# Output of a DFT surrogate for possibly hypothetical materials

With ML-DFT-r2SCAN, we obtain for Ba7O21Ta4Ti2 [R-3m, rhombohedral] an intensity of the strongest infrared line of 8573 km/mol.

With ML-PBEsol+U, we obtain for LaO7Ru2Th [P21/m, monoclinic] an intensity of the strongest infrared line of 2060 km/mol.

Calculations on MgN2Zr [R-3m, rhombohedral] with ML-DFT-r2SCAN yield an intensity of the strongest infrared line of 4854 km/mol.

Calculations on Te9V2 [C2/c, monoclinic] with ML-r2SCAN+rVV10 and PBEsol+U yield an intensity of the strongest infrared line of 235 km/mol.